Q: What does ML-r²SCAN+U give for BMn3O5 (P2/m) (at 300 kelvin)?
A: The cutoff frequency for 90% of the phonon heat transport is 213 1/cm.

Q: What does ML-DFT (r2SCAN) give for N2S3Y4 (C2/m) (at 300 kelvin)?
A: The cutoff frequency for 90% of the phonon heat transport is 159 1/cm.

Q: What does ML-r²SCAN+U give for Cd2Nb2NiO8 (Cm) (at 300 kelvin)?
A: The cutoff frequency for 90% of the phonon heat transport is 219 1/cm.

Q: What does ML-DFT (r2SCAN) give for magnesium ditantalate (Pm) (at 300 kelvin)?
A: The cutoff frequency for 90% of the phonon heat transport is 205 1/cm.

Task: estimate the ML-DFT (r2SCAN) result for Ba4MnSm2Te6F4 (Cmce) (at 300 K).
Answer: cutoff frequency for 90% of the phonon heat transport 97 1/cm

Q: What does ML-DFT (r2SCAN) give for AgSe2U (P3m1) (at 300 kelvin)?
A: The cutoff frequency for 90% of the phonon heat transport is 95 1/cm.

Q: What does ML-r²SCAN+rVV10 give for Ba3In2N4 (C2/c) (at 300 K)?
A: The cutoff frequency for 90% of the phonon heat transport is 188 1/cm.

Q: What does ML-DFT (r2SCAN) give for HfO12Se2SiSr2 (P-31c) (at 300 kelvin)?
A: The cutoff frequency for 90% of the phonon heat transport is 187 1/cm.